A fitted model's guesses for materials that may not exist (not calculations).

Al6Fe6Ca in Immm, #71 by ML-r2SCAN meta-GGA => average linear thermal expansivity at T = 300 K 11.4 ×10⁻⁶ K⁻¹
Pd2Si in P-62m by ML-r2SCAN meta-GGA => average linear thermal expansivity at T = 300 K 13.2 ×10⁻⁶ K⁻¹
Sr3GaSb2RuO11 in C2/c by ML-r2SCAN meta-GGA => average linear thermal expansivity at T = 300 K 8.3 ×10⁻⁶ K⁻¹
MgCo2O4 in P2/m by ML-r²SCAN, quasi-harmonic to first order => mean linear thermal expansion coefficient at 300 K from r2SCAN 7.9 ×10⁻⁶ K⁻¹
Ag5FeZn2Sb in R3, #146 by ML-r2SCAN meta-GGA => average linear thermal expansivity at T = 300 K 21.7 ×10⁻⁶ K⁻¹
ZrHfY4O10 in C2, #5 by ML-r²SCAN, quasi-harmonic to first order => mean linear thermal expansion coefficient at 300 K from r2SCAN 6.4 ×10⁻⁶ K⁻¹
In2Ti3O in P4_132, #213 by ML-r²SCAN, quasi-harmonic to first order => mean linear thermal expansion coefficient at 300 K from r2SCAN 10.9 ×10⁻⁶ K⁻¹
Rh2V3Nb3 in R32, #155 by ML-r²SCAN, quasi-harmonic to first order => mean linear thermal expansion coefficient at 300 K from r2SCAN 6.3 ×10⁻⁶ K⁻¹
InMgNa2F7 in Pnma, #62 by ML-r²SCAN, quasi-harmonic to first order => mean linear thermal expansion coefficient at 300 K from r2SCAN 23.4 ×10⁻⁶ K⁻¹
In8RhSc2 in P4/mmm, #123 by ML-r2SCAN meta-GGA => average linear thermal expansivity at T = 300 K 15.7 ×10⁻⁶ K⁻¹
Hg3CaB4Se10 in P-62c, #190 by ML-r²SCAN+rVV10, quasi-harmonic to first order => mean linear thermal expansion coefficient at 300 K from r2SCAN 10.0 ×10⁻⁶ K⁻¹
Pt3TaSc4Mg5 in R3m, #160 by ML-r2SCAN meta-GGA => average linear thermal expansivity at T = 300 K 11.8 ×10⁻⁶ K⁻¹